Machine-learning estimates, not calculations

Q: What does surrogate HSE06 give for the Sr-on-Zr substitution with interstitial Fe as its nearest neighbour in monoclinic ZrO2 in P21/c?
A: The pair binding energy (Sr_Zr(0) + Fe_i(+3) → Sr_Zr–Fe_i(+3)) is 0.36 eV.

Task: estimate the estimated HSE06 result for Fe on Hf's site next to interstitial F in monoclinic HfO2 in P21/c.
Answer: stabilization energy of the pair in Fe_Hf(+1) + F_i(0) → Fe_Hf–F_i(+1) 0.45 eV